Machine-learning estimates for known or invented materials (not simulated directly):

Ga₀.₅Al₀.₅As₀.₉₃₇₅P₀.₀₆₂₅/AlAs₀.₆₈₇₅Sb₀.₃₁₂₅ grown on GaSb(001) was studied in ML-HSE06 + SOC (remark: this method failed a lab check), where its conduction band discontinuity ΔEc (positive if higher in AlAs₀.₆₈₇₅Sb₀.₃₁₂₅) equals 0.25 eV.
Within ML-r2SCAN+rVV10 with HSE06 band edges, O on Br's site in IrTe6Br3 [R-3c] (remark: further charges may be stable) is found to have an ε(0/-1) − Ev of 0.48 eV.